Calculated results with some random noise added

When the interstitial B atom in Rh (fcc) is calculated with approximate r2SCAN, the rate-limiting migration barrier (in all three dimensions) is 2.47 eV. We ran approximate HSE06 on a nearest-neighbor pair of a Si atom occupying a Zr site and La substituting for Zr in m-ZrO2 and found that its pair binding energy at total charge -1 is 0.63 eV. We ran approximate HSE06 on a Ge atom occupying a Si site paired with N replacing a Si atom in Si-I and found that its energy lowering upon pairing, Ge_Si(0) + N_Si(0) → Ge_Si–N_Si(0) is 0.39 eV. When the +1 state of interstitially diffusing K in HfO2 in P21/c (monoclinic) is calculated with approximate HSE06, the migration barrier (along [0 1 0]) is 2.32 eV. We ran approximate HSE06 on the Li interstitial with charge +1 in rhombohedral LaAlO3 and found that its energy barrier for diffusion (excluding formation) (in all three dimensions) is 0.34 eV. We ran approximate HSE06 on a complex of substitutional Be on the B sublattice and Mg substituting for B in BN in F-43m and found that its binding energy at E_F = mid-gap is -0.76 eV. We ran approximate HSE06 on the N_O-N_O pair in InGaZnO4 in P2/m (an ordered alloy) and found that its pair binding energy (N_O(-1) + N_O(0) → N_O–N_O(-1)) is -0.45 eV. We ran approximate HSE06 on S on N's site next to interstitial N in wurtzite GaN in P63mc and found that its pair binding energy for a Fermi level at the conduction band's bottom is 1.1 eV. When interstitially diffusing Cr carrying total charge +2 in Si3N4 in P63/m (β-phase, unpaired electrons: 4) is calculated with approximate HSE06, the migration barrier (along [0 0 1]) is 0.47 eV. When the Be_In-V_In pair [-4] in zinc-blende InP is calculated with approximate HSE06 (remark: The guest and the vacancy have formal charges of one sign, so they may repel, and be kept together only by the definition), the migration barrier (in all three dimensions) is 2.19 eV. When the C_Al-V_Al complex in α-Al2O3 is calculated with approximate HSE06 (remark: C_Al–v_Al(-3) may not be converged; v_Al can rearrange into a lower defect), the energy gain upon C_Al(0) + v_Al(-3) → C_Al–v_Al(-3) is 0.9 eV. When the nearest-neighbour configuration of substitutional Si on the Ga site and the As monovacancy in zinc-blende GaAs in F-43m is calculated with approximate HSE06 (remark: Si_Ga–v_As(-1) can rearrange into a lower defect; Si_Ga–v_As(-2) can rearrange into a lower defect; Si_Ga–v_As can rearrange into a lower defect; at or just beyond a band edge in HSE06), the thermodynamic charge transition level (-1/-2) from the valence band is 1.33 eV. When a complex of the C_O substitutional defect and substitutional Hf on the Ga site at nearest-neighbour separation in monoclinic Ga2O3 is calculated with approximate HSE06 (remark: the host may rearrange around C_O–Hf_Ga(+3); the host may rearrange around C_O–Hf_Ga(+2)), the transition level above valence band (+3/+2) is 2.02 eV. We ran approximate HSE06 on a complex of Ge at a site normally held by C and Ge occupying one C site at nearest-neighbour separation in C in Fd-3m and found that its defect-pair binding energy for Ge_C(0) + Ge_C(0) → Ge_C–Ge_C(0) is -2.2 eV. When the nearest-neighbour configuration of N at a site normally held by O and substitutional S on the O site in α-quartz SiO2 is calculated with approximate HSE06, the binding energy (attraction positive) for N_O(-1) + S_O(0) → N_O–S_O(-1) is 0.54 eV. When a nearest-neighbor pair of a H atom at an interstitial site and a H interstitial in hexagonal La2O3 is calculated with approximate HSE06, the energy released by the reaction H_i(-1) + H_i(-1) → H_i–H_i(-2) is -0.15 eV.